Estimates for ideal, clean interfaces

cubic TbTe(100) deposited on cubic TiN(100) by ML-estimated r²SCAN+rVV10 -> ideal work of separation (W$_{sep}$) 0.91 J m⁻²
P42/mnm Ti2N(110) on Pnma GeS(100) by ML-estimated r²SCAN+rVV10 (remark: this method failed a lab check: work of separation) -> ideal work of separation (W$_{sep}$) 3.3 J m⁻²
orthorhombic SrRuO$_{3}$(010) deposited on tetragonal ZnIn$_{2}$Se$_{4}$(001) by ML-estimated r²SCAN+rVV10 (remark: this method failed a lab check: work of separation) -> ideal work of separation (W$_{sep}$) 1.61 J m⁻²
F-43m NiMnSb(100) on C2/m NbSb2(20-1) by ML-estimated r²SCAN+rVV10 -> ideal work of separation (W$_{sep}$) 2.19 J m⁻²
cubic LaPt$_{2}$(100) deposited on tetragonal HfO$_{2}$(001) by ML-estimated r²SCAN+rVV10 (remark: this method failed a lab check: work of separation) -> ideal work of separation (W$_{sep}$) 1.59 J m⁻²
Zr(0001)/α-MoB-type WB(110) stack by ML-estimated r²SCAN+rVV10 (remark: this method has passed no lab check, and failed one on pairs that react) -> separation work 4.6 J m⁻²
Fm-3m Al(110) on I4/mcm W2B(211) by ML-estimated r²SCAN+rVV10 -> ideal work of separation (W$_{sep}$) 3.75 J m⁻²
I-4 Ni3P(101) on P-3m1 Sb2Te(0001) by ML-estimated r²SCAN+rVV10 -> ideal work of separation (W$_{sep}$) 1.54 J m⁻²